Machine-learning estimates, not calculations

At the ML-predicted r2SCAN+rVV10 level, P63/mmc Mg(0001) on top of Pm-3m FeNi3(111) shows a work of separation of 2.73 J m-2.

According to ML-predicted r2SCAN+rVV10, Pbcn MgNb2O6(100) on top of P63/mmc WSe2(0001) has a work of separation of 0.4 J m-2.

According to ML-predicted r2SCAN+rVV10, Fm-3m Pt(111) on top of Im-3m K(110) has a work of separation of 1.7 J m-2.

At the ML-predicted r2SCAN+rVV10 level, Li(110) on SrMoO4(001) (scheelite structure) (remark: this method failed a lab check: a work of adhesion's change between two substrates) shows a work of separation of 1.23 J m-2.

At the ML-predicted r2SCAN+rVV10 level, V(110) on LaB6(111) (remark: this method has passed no lab check, and failed one on pairs that react) shows a work of separation of 3.64 J m-2.

At the ML-predicted r2SCAN+rVV10 level, P-3m1 PtTe2(0001) on top of P21/m MoTe2(001) shows a work of separation of 0.34 J m-2.

According to ML-predicted r2SCAN+rVV10, Pm-3m LaSn3(110) on top of I4/mcm Mo5Si3(110) has a work of separation of 2.64 J m-2.

At the ML-predicted r2SCAN+rVV10 level, Ga(010) on AlF3(11−20) (remark: this method failed a lab check: a work of adhesion's change between two substrates) shows a work of separation of 0.26 J m-2.

At the ML-predicted r2SCAN+rVV10 level, Cmmm Ta5B6(010) on top of Pm-3m TbZn(100) shows a work of separation of 4 J m-2.

According to ML-predicted r2SCAN+rVV10, P63/mmc Ho(0001) on top of Fd-3m Ti2C(110) has a work of separation of 3.63 J m-2.

At the ML-predicted r2SCAN+rVV10 level, Pm-3m NdZn(110) on I-4 Cu2ZnSnS4(100) (remark: this method failed a lab check: work of separation) shows a work of separation of 2.3 J m-2.

At the ML-predicted r2SCAN+rVV10 level, P63/mmc Zr(10-10) on R-3m RbTbSe2(10-11) (remark: this method failed a lab check: work of separation) shows a work of separation of 1.39 J m-2.

According to ML-predicted r2SCAN+rVV10, Fm-3m ZrC(100) on top of Pm-3m FeCo(110) has a work of separation of 3.1 J m-2.

According to ML-predicted r2SCAN+rVV10, Fm-3m Cu(110) on top of Pnma CaSnO3(010) (remark: this method failed a lab check: work of separation) has a work of separation of 1.69 J m-2.

At the ML-predicted r2SCAN+rVV10 level, R-3m Sr2NI(11-20) on top of Fdd2 Au2O3(100) shows a work of separation of 2.3 J m-2.

According to ML-predicted r2SCAN+rVV10, Cu(111) on CeO2(111) (remark: this method failed a lab check: a work of adhesion's change between two substrates) has a work of separation of 1.4 J m-2.